Ag2MnInS4 (I-4) by ML-r2SCAN -> plasma energy ħω_p 1.90 eV
a-Al–Si–O–N (26.7 at.% Al, 15 at.% Si, 35 at.% O and 23.3 at.% N) by ML-HSE06 (remark: a learned potential made the glass) -> predicted band gap including tail states 4.15 eV
AlₓGa₁₋ₓP (x = 0.75)–InₓGa₁₋ₓP (x = 0.25) heterointerface, (001) orientation, at the in-plane lattice constant of GaAs by ML-HSE06+SOC (remark: this method failed a lab check) -> valence band step from In₀.₂₅Ga₀.₇₅P to Al₀.₇₅Ga₀.₂₅P -0.35 eV
a-Al–Ta–O–N (35.5 at.% Al, 9.4 at.% Ta, 11.6 at.% O and 43.5 at.% N) by ML-r2SCAN+rVV10 (remark: a learned potential made the glass) -> E-modulus 201 GPa
CuNbSe₂ (Pnnm, no. 58) by ML-r2SCAN+rVV10 -> modulus of rigidity (G) 48.9 GPa
CdNi₄O₅ (I4̄m2, no. 119), cadmium self-interstitial, in the growth that favours it most by ML-r2SCAN with HSE06 band edges (remark: further charges may be stable) -> defect formation enthalpy with the Fermi energy at midgap 4.11 eV
Sb₂AsS₂ (C2/m, no. 12), bromine on the sulfur site, in the growth that favours it most by ML-r2SCAN+rVV10 with HSE06 band edges (remark: further charges may be stable) -> defect formation enthalpy with the Fermi energy at midgap 0.54 eV
RbBaMn₂P₅N₈ (P2₁, no. 4), phosphorus self-interstitial by ML-r2SCAN with HSE06 band edges (remark: further charges may be stable) -> (+/0) donor level above the valence band 1.69 eV
La₂₈Ho₄SiBi₇Te₂₄ (Pm3̄m, no. 221) by ML-HSE06 (remark: 4f levels left out) -> predicted bandgap 0.00 eV
(001) YSc₄Zr surface (Amm2, no. 38) by ML-r2SCAN -> Ead of H using r²SCAN -1.20 eV
(101) Cs₃ZnCl₅ surface (I4/mcm, no. 140) by ML-r2SCAN+rVV10 -> γ_surf 0.29 J/m^2
Sr6IrSb2 (P-62m), (10-10) surface by ML-r2SCAN -> ΔE_COOH* (r2SCAN) -2.48 eV
(0001) Ca₃MgNb₈O₂₄ surface (P31m, no. 157) by an ML model of the study of adsorption in HSE06 (starting from r2SCAN's structures) -> H adsorption energy (HSE06) 0.42 eV
monolayer GaTe in contact with Os(101̄0) by ML-r2SCAN+rVV10 -> unrelaxed work of separation W_sep 1.57 J/m^2
(100) Ca₃Th₂UN₆ surface (C2/m, no. 12) by ML-r2SCAN -> vacuum work function 2.09 eV
KₓAg₁₋ₓNbO₃ (x = 0.5)–KₓAg₁₋ₓTaO₃ (x = 0.5) heterointerface, (001) orientation, at the in-plane lattice constant of YSc₀.₂₅In₀.₇₅O₃ by an ML model of a dielectric-dependent hybrid+SOC (remark: this method failed a lab check) -> valence band step from K₀.₅Ag₀.₅TaO₃ to K₀.₅Ag₀.₅NbO₃ 0.19 eV
film of NbRh on 4H-SiC(0001) by ML-r2SCAN -> interface energy 0.72 J/m^2
Tm₂Ta₄B₉Pt₃ (P6/mmm, no. 191) by ML-r2SCAN -> intraband plasma energy at the r2SCAN level 3.18 eV
(101̄1) MgLu₂S₄ surface (R3̄m, no. 166), from the bulk band edges by ML-r2SCAN+rVV10 -> valence band maximum below the vacuum level 6.11 eV
a-GeSiTeSe (atomic ratio Ge:Si:Te:Se = 14:43:39:4) by ML-r2SCAN+rVV10 (remark: a learned potential made the glass) -> density 4.24 g/cm3
Na₂ZrF₆ (P321, no. 150) by ML-r2SCAN+rVV10 -> heat of formation -3.66 eV/atom
Si2Bi2S7 (Pc), (010) surface by ML-r2SCAN -> valence band maximum below the vacuum level 6.35 eV
CdS0.0625Se0.9375/In0.75Al0.25As0.4375P0.5625 on GaSb(110) by ML-HSE06+SOC (remark: this method failed a lab check) -> valence band step from In₀.₇₅Al₀.₂₅As₀.₄₃₇₅P₀.₅₆₂₅ to CdS₀.₀₆₂₅Se₀.₉₃₇₅ -0.66 eV
NaTaO₃–NaSbO₃ heterointerface, (001) orientation, at the in-plane lattice constant of AgTa₀.₇₅Nb₀.₂₅O₃ by an ML model of a dielectric-dependent hybrid+SOC (remark: this method failed a lab check) -> conduction band step from NaTaO₃ to NaSbO₃ -1.62 eV
Sr₂Zr₅BAs₃N₉ (C2/m, no. 12) by ML-r2SCAN -> heat of formation -1.43 eV/atom
La₁₅Ce₅Sc₁₂O₄₈ (R3̄m, no. 166) by ML-HSE06+D3 (remark: without LO-TO splitting) -> top zone-centre optical mode 713 cm-1
SmCu₃Al₄O₁₂ (R3, no. 146) by ML-HSE06 -> clamped-ion dielectric permittivity ε(∞) 5.80
monolayer BiOBr in contact with AuIn₂(111) by ML-r2SCAN+rVV10 -> unrelaxed work of separation W_sep 0.28 J/m^2
BaTiₓGe₁₋ₓO₃ (x = 0.5)–KₓNa₁₋ₓSbO₃ (x = 0.5) heterointerface, (001) orientation, at the in-plane lattice constant of BiGaO₃ by an ML model of a dielectric-dependent hybrid+SOC (remark: this method failed a lab check) -> conduction band step from BaTi₀.₅Ge₀.₅O₃ to K₀.₅Na₀.₅SbO₃ -2.65 eV
CaGeN2 (Cmce) by ML-r2SCAN (remark: without LO-TO splitting) -> top zone-centre optical mode 856 cm-1
a-InSbS (atomic ratio In:Sb:S = 42:17:41) by ML-r2SCAN+rVV10 (remark: a learned potential made the glass) -> density 5.31 g/cm3
TaON(111) [P2₁/c]/InBO₃(101̄1) [R3̄c] heterointerface by ML-r2SCAN+rVV10 with HSE06 band edges -> valence band step from InBO₃ to TaON 1.13 eV